Machine-learning estimates, not calculations

Pt₅Se₄(001) (P2₁/c) grown on gadolinium niobate (110) (C2/c) was studied in surrogate r2SCAN+rVV10 (remark: this method failed a lab check: work of separation), where its W_sep equals 0.66 J m-2.